Machine-learning estimates for possibly hypothetical materials:

non-crystalline Si-Ba-Na-O (cation ratio Si:Ba:Na = 71:17:12) | ML-r2SCAN+rVV10 (remark: a learned potential made the glass) | material density 3.00 g/cm^3
In2 N1 O1 Ta2 (P-3m1), (0001) facet | ML-r2SCAN | E_surf 0.40 J m⁻²
non-crystalline (Zr0.79Si0.21)O2 | ML-r2SCAN+rVV10 (remark: a learned potential made the glass) | formation energy -3.51 eV/atom
F6 K1 La1 O1 Ti1 (P21) | ML-r2SCAN | electron band mass 29 m0
MgGeO3(11-1) (C2/c)/Mn2Au(001) (I4/mmm) | ML-r2SCAN+rVV10 (remark: this method failed a lab check) | separation work 1.72 J m⁻²
Hf-Zn-Fe-Tc compound Hf9Zn3Fe10Tc2 (Immm) | ML-r2SCAN | plasma frequency 2.20 eV
non-crystalline Si-Al-Ti-O (cation ratio Si:Al:Ti = 53:25:22) | ML-r2SCAN (remark: a learned potential made the glass) | formation energy -2.99 eV/atom
VPt2 on 6H-SiC(000-1) | ML-r2SCAN with HSE06 band edges (remark: this method failed a lab check) | electron Schottky barrier 0.89 eV